# A fitted model's guesses for possibly hypothetical materials

When the CdS0.375Se0.5625Te0.0625/In0.9375Ga0.0625As0.8125P0.1875 heterojunction, strained to GaSb (001) is calculated with ML-HSE06 + spin-orbit coupling (remark: this method failed a lab check), the ΔE_c (second layer relative to the first layer) is -0.28 eV.
When the GaSb/Hg0.1875Cd0.125Mg0.6875Se heterojunction, strained to Zn0.125Cd0.875Se (001) is calculated with ML-HSE06 + spin-orbit coupling (remark: this method failed a lab check), the ΔE_c (second layer relative to the first layer) is -0.34 eV.
We ran ML-HSE06 + spin-orbit coupling on the Si0.28125Ge0.71875/Si0.59375Ge0.40625 heterojunction, strained to Si0.875Ge0.125 (001) (remark: this method failed a lab check) and found that its ΔE_c (second layer relative to the first layer) is -0.12 eV.
We ran ML-HSE06 + spin-orbit coupling on the In0.5Ga0.5As/Al0.9375Ga0.0625As0.875P0.125 heterojunction, strained to GaAs (001) (remark: this method failed a lab check) and found that its ΔE_c (second layer relative to the first layer) is 0.44 eV.
When the In0.5Ga0.5As/In0.4375Al0.5625As0.75P0.25 heterojunction, strained to InP (110) is calculated with ML-HSE06 + spin-orbit coupling (remark: this method failed a lab check), the ΔE_c (second layer relative to the first layer) is 0.61 eV.
We ran ML-HSE06 + spin-orbit coupling on the In0.1875Ga0.8125As0.0625Sb0.9375/In0.5Ga0.5As0.625Sb0.375 heterojunction, strained to InP (001) (remark: this method failed a lab check) and found that its ΔE_c (second layer relative to the first layer) is -0.52 eV.
When the InAs/In0.8125Al0.1875As0.3125P0.6875 heterojunction, strained to GaAs (001) is calculated with ML-HSE06 + spin-orbit coupling (remark: this method failed a lab check), the ΔE_c (second layer relative to the first layer) is 0.60 eV.
When the MgSe/AlAs0.5P0.5 heterojunction, strained to InP (001) is calculated with ML-HSE06 + spin-orbit coupling (remark: this method failed a lab check), the ΔE_c (second layer relative to the first layer) is -0.51 eV.